Surrogate-model predictions

Formula  System  Theory  Remark  Result
ZnTe  vacancy-mediated F_Te (V_Te partner) with charge +2, zinc-blende  ML-predicted r2SCAN  -  diffusion barrier 1.81 eV
4H-SiC  one Se atom in place of a host C atom in the first coordination shell of S on the C sublattice  ML-predicted HSE06  shallow levels aren't counted  ε(+1/0) − E_V 2.76 eV